crystal & symmetry & method & formation energy [eV per atom] \\
\hline
SrScS2 & R-3m & ML-r2SCAN meta-GGA & -2.2 \\
Co$_{2}$CuMnO$_{8}$Zn$_{4}$ & Immm & ML-r2SCAN meta-GGA & -1.4 \\